Estimates for ideal, clean interfaces

| Crystal | Functional | Remark | Interfacial work of separation [J/m2] |
|---|---|---|---|
| F-43m BN(110) on I4/mmm CsAuCl3(001) | surrogate r2SCAN+rVV10 | - | 0.22 |
| Im-3m K(110) on Fm-3m Ir(110) | surrogate r2SCAN+rVV10 | - | 1.5 |
| Pd3P2S8(0001) [P-3m1] grown on NaErS2(0001) [R-3m] | surrogate r2SCAN+rVV10 | - | 0.28 |
| LaH2(110) [Fm-3m] grown on Co2FeGa(111) [Fm-3m] | surrogate r2SCAN+rVV10 | - | 2.15 |
| P-62m Pd2Si(10-10) on P42/mnm MoO2(100) | surrogate r2SCAN+rVV10 | - | 1.33 |
| LiPb(11-20) [R-3m] grown on Lu2O3(110) [Ia-3] | surrogate r2SCAN+rVV10 | this method failed a lab check: work of separation | 1.36 |
| P63/mmc Ti(10-11) on C2/m ZnV2O6(10-1) | surrogate r2SCAN+rVV10 | this method failed a lab check: work of separation | 5.2 |
| HfO2(001) [Pbca] grown on K2PtCl4(001) [P4/mmm] | surrogate r2SCAN+rVV10 | - | 0.28 |
| Co(0001) coating on Ti-terminated Ti3SiC2(0001) (312 MAX type) | surrogate r2SCAN+rVV10 | this method has passed no lab check, and failed one on pairs that react | 4.85 |
| CrB(111) [Cmcm] grown on HfO2(10-1) [P2_1/c] | surrogate r2SCAN+rVV10 | this method failed a lab check: work of separation | 1.9 |
| CaAg(001) [Cmcm] grown on BaSnO3(110) [Pm-3m] | surrogate r2SCAN+rVV10 | this method failed a lab check: work of separation | 2.15 |
| Pm-3m YAg(110) on Im-3m Mo(110) | surrogate r2SCAN+rVV10 | - | 3.17 |
| LaMg(111) [Pm-3m] grown on SrZnO2(001) [Pnma] | surrogate r2SCAN+rVV10 | this method failed a lab check: work of separation | 1.5 |
| Au(111) coating on Ta-terminated Ta2B(001) (CuAl2 type) | surrogate r2SCAN+rVV10 | this method has passed no lab check, and failed one on pairs that react | 4.06 |
| Ca(001) coating on Mo2N(101) (anti-anatase type) | surrogate r2SCAN+rVV10 | this method has passed no lab check, and failed one on pairs that react | 2.61 |
| Pt(100) [Fm-3m] grown on ZrGe2(021) [Cmcm] | surrogate r2SCAN+rVV10 | - | 3.96 |